Surrogate-model predictions

4H-SiC (P63mc), Pt on C's site next to interstitial N by ML-estimated HSE => pairing energy for (Pt_C–N_i)^{2+} formed from Pt_C^{1+} + N_i^{1+} (energy cost of separating the pair) 1.41 eV
α-gallium nitride, (As_Ga–Mn_Ga) defect complex by ML-estimated HSE => pairing energy for (As_Ga–Mn_Ga)^{0} formed from As_Ga^{1+} + Mn_Ga^{1-} (energy cost of separating the pair) 0.8 eV
monoclinic zirconium dioxide, (Mg_Zr–Nb_Zr) defect complex by ML-predicted HSE => pairing energy for (Mg_Zr–Nb_Zr)^{2-} formed from Mg_Zr^{2-} + Nb_Zr^{0} (energy cost of separating the pair) 0.11 eV
tetragonal HfSiO4 (hafnium silicate) (I41/amd), (Mo_Si–P_Si) defect complex by ML-HSE => pairing energy for (Mo_Si–P_Si)^{4-} formed from Mo_Si^{1-} + P_Si^{3-} (energy cost of separating the pair) 0.09 eV
corundum (aluminum oxide), (Be_Al–Mg_Al) defect complex by surrogate HSE => pairing energy for (Be_Al–Mg_Al)^{1+} formed from Be_Al^{1+} + Mg_Al^{0} (energy cost of separating the pair) 0.75 eV
wurtzite aluminum nitride, (Ba_Al–Lu_Al) defect complex by ML-HSE => pairing energy for (Ba_Al–Lu_Al)^{0} formed from Ba_Al^{0} + Lu_Al^{0} (energy cost of separating the pair) 0.16 eV
wurtzite beryllium oxide (P63mc), (Mg_Be–H_i) defect complex by ML-HSE => pairing energy for p-type limit, EF = Ev (energy cost of separating the pair) -0.15 eV
rhombohedral LAO (R-3c), (Zr_Al–F_i) defect complex by ML-HSE => pairing energy for (Zr_Al–F_i)^{1+} formed from Zr_Al^{1+} + F_i^{0} (energy cost of separating the pair) 0.42 eV
alpha-quartz silica, (Sn_Si–Sn_Si) defect complex by ML-estimated HSE => pairing energy for neutral defects (energy cost of separating the pair) -0.15 eV
h-BN (P63/mmc), interstitial Cl next to interstitial Cu by estimated HSE => pairing energy for n-type limit, EF = Ec (energy cost of separating the pair) 0.29 eV
diamond cubic silicon, (B_Si–Pd_Si) defect complex by ML-estimated HSE => pairing energy for neutral defects (energy cost of separating the pair) 0.8 eV
monoclinic hafnia (P21/c), (Al_Hf–I_O) defect complex by ML-estimated HSE => pairing energy for Fermi level at the host's own trapped hole's level (energy cost of separating the pair) 3.16 eV
ZB gallium arsenide, (Sn_Ga–Na_i) defect complex by ML-HSE => pairing energy for EF = Ev + Eg/2 (energy cost of separating the pair) -0.31 eV
zinc-blende InP (F-43m), Cu on In's site next to Ta on In's site by surrogate HSE => pairing energy for (Cu_In–Ta_In)^{0} formed from Cu_In^{2-} + Ta_In^{2+} (energy cost of separating the pair) 1.16 eV
rutile germania, (Mg_Ge–Nb_Ge) defect complex by ML-predicted HSE => pairing energy for EF = Ev + Eg/2 (energy cost of separating the pair) 1.19 eV
rutile SnO2 (P42/mnm), F on O's site next to Ti on Sn's site by ML-estimated HSE => pairing energy for neutral defects (energy cost of separating the pair) 0.26 eV
monoclinic InGaZnO4 (IGZO) (P2/m), (Be_In–Cd_Zn) defect complex, chemically ordered alloy by surrogate HSE => pairing energy for (Be_In–Cd_Zn)^{0} formed from Be_In^{0} + Cd_Zn^{0} (energy cost of separating the pair) 0.25 eV
diamond (carbon), (P_C–Cl_i) defect complex by ML-estimated HSE => pairing energy for (P_C–Cl_i)^{0} formed from P_C^{1+} + Cl_i^{1-} (energy cost of separating the pair) 1.62 eV
cubic indium(III) oxide, (In_O–Mn_i) defect complex by surrogate HSE => pairing energy for (In_O–Mn_i)^{7+} formed from In_O^{5+} + Mn_i^{2+} (energy cost of separating the pair) -2.1 eV
β-gallium(III) oxide, (In_Ga–P_Ga) defect complex by ML-predicted HSE => pairing energy for EF = Ev + Eg/2 (energy cost of separating the pair) 0.08 eV
β-silicon nitride (P63/m), interstitial nitrogen adjacent to a vanadium interstitial defect by ML-predicted HSE => pairing energy for (N_i–vanadium_i)^{1-} formed from N_i^{1-} + vanadium_i^{0} (energy cost of separating the pair) 3.11 eV
zincblende Si0.5Ge0.5 (F-43m), (Na_Ge–Co_i) defect complex, chemically ordered alloy by ML-estimated HSE => pairing energy for (Na_Ge–Co_i)^{1+} formed from Na_Ge^{0} + Co_i^{1+} (energy cost of separating the pair) 0.84 eV
zincite (zinc oxide), (Ca_Zn–F_i) defect complex by ML-predicted HSE => pairing energy for (Ca_Zn–F_i)^{1+} formed from Ca_Zn^{0} + F_i^{1+} (energy cost of separating the pair) 0.4 eV
2H-MoS2 (P63/mmc), Na on Mo's site next to Ti on Mo's site by surrogate HSE => pairing energy for (Na_Mo–Ti_Mo)^{1-} formed from Na_Mo^{1-} + Ti_Mo^{0} (energy cost of separating the pair) 0.87 eV